Estimated by a model fitted to DFT

surrogate r2SCAN+rVV10 predicts that a fcc Pt (110)/orthorhombic Ag2SeO4 (111) junction (remark: this method failed a lab check: work of separation) has a work of separation (WoS) of 1.81 J m-2.
surrogate r2SCAN+rVV10 predicts that a hexagonal Mg (0001)/bcc W (100) junction has a work of separation (WoS) of 2.93 J m-2.